Task: estimate the ML-r²SCAN0 result for cubic ZnIn₂O₄ [Fd3̄m].
Answer: static εr 9.9

Task: estimate the ML-r²SCAN+rVV10 result for two-layer ThSe₃ (remark: this method failed a lab check).
Answer: work of adhesion (Wad) 0.277 J/m²